{"compound": "NaUGeO5", "space_group": "C2/c, #15", "method": "ML-r2SCAN+U", "remark": "without LO-TO splitting", "highest-frequency Γ mode without LO–TO splitting [1/cm]": 875}
{"compound": "MgGeN2", "space_group": "Pna21", "method": "ML-r2SCAN", "remark": "without LO-TO splitting", "highest-frequency Γ mode without LO–TO splitting [1/cm]": 781}
{"compound": "RbBiW2O8", "space_group": "I-4, #82", "method": "ML-r2SCAN", "remark": "without LO-TO splitting", "highest-frequency Γ mode without LO–TO splitting [1/cm]": 930}
{"compound": "Zn6RuF12", "space_group": "R-3", "method": "ML-r2SCAN", "remark": "without LO-TO splitting", "highest-frequency Γ mode without LO–TO splitting [1/cm]": 530}
{"compound": "KAcW2O8", "space_group": "C2/m, #12", "method": "ML-PBE0", "remark": "without LO-TO splitting", "highest-frequency Γ mode without LO–TO splitting [1/cm]": 953}
{"compound": "Rb3Y2(AsO4)3", "space_group": "C2, #5", "method": "ML-r2SCAN", "remark": "without LO-TO splitting", "highest-frequency Γ mode without LO–TO splitting [1/cm]": 894}
{"compound": "Tl2BiPSe4S3", "space_group": "I-4, #82", "method": "ML-HSE06", "remark": "without LO-TO splitting", "highest-frequency Γ mode without LO–TO splitting [1/cm]": 510}
{"compound": "LaLu3Te6", "space_group": "P2_1/m, #11", "method": "ML-r2SCAN+rVV10", "remark": "without LO-TO splitting", "highest-frequency Γ mode without LO–TO splitting [1/cm]": 173}